# Output of a DFT surrogate (not first-principles results)

ML-r²SCAN gives Sn3Ti2O10 [P21] (remark: without LO-TO splitting) a highest phonon wavenumber at q = 0 (without LO–TO splitting) of 804 cm-1.
ML-r2SCAN+D3 predicts that S0.66Ga0.17Si0.09Ge0.08 glass (remark: a learned potential made the glass) has a formation energy E_f of -0.51 eV atom⁻¹.
ML-r2SCAN+rVV10 with HSE06 band edges gives Hf-terminated SrHfO3 (101) covered by Tl (0001) an electron barrier height of 2.36 eV.
an ML model of the study of adsorption in HSE06 (starting from r2SCAN's structures) predicts that AgNiTi4(1 1 1) [P4/mmm] has a HSE06 adsorption energy of O of -3.27 eV.
ML-HSE gives Ca2K3Cl7 [P4/mmm] a high-frequency dielectric constant of 2.40.
ML-r2SCAN+rVV10 predicts that Au(001) on LaInO3(100) (orthorhombic perovskite structure) (remark: this method failed a lab check) has an interface separation energy of 1.07 J/m2.
ML-r²SCAN gives TaZrBiO6(10-12) [P-31c] a surface energy per unit area of 0.71 J/m2.
ML-r2SCAN+rVV10 predicts that the Bi2Ru2O7 (100) [Fd-3m]/MgGeAs2 (001) [I-42d] interface (remark: this method failed a lab check) has a work of separation per unit area of 1.94 J/m2.
ML-r²SCAN gives Th2Ge(3 3 2) [I4/mcm] an electron work function of 3.33 eV.
ML-r²SCAN gives amorphous Si81Hf19 oxide (remark: a learned potential made the glass) a total dielectric constant (electronic + ionic) of 5.23.
ML-r²SCAN predicts that the amorphous SiO2/HfO2 interface modified by an oxide layer of 50 at.% Ga and 50 at.% Sc on a cation basis (remark: a learned potential made the glass; this method failed a lab check; the HfO2 is largely crystalline) has a V_t shift of -0.034 V.
ML-r2SCAN+rVV10 predicts that monolayer PtSe2 on NbS2 has an unrelaxed work of separation W_sep of 0.32 J/m2.
ML-r²SCAN predicts that GeInO3(0 1 0) [Pnma] has a surface energy per unit area of 0.63 J/m2.
ML-r2SCAN+rVV10 predicts that InCs3Sb2(1 0 -1) [P21/c] (from the bulk band edges) has an ionization potential of 2.47 eV.
ML-r²SCAN predicts that Fe3P3Ir2Pd [Cmmm] has a ΔE_f of -0.35 eV atom⁻¹.
ML-r2SCAN+U gives ZnCu8Be3O8 [C2] an estimated bandgap of 1.23 eV.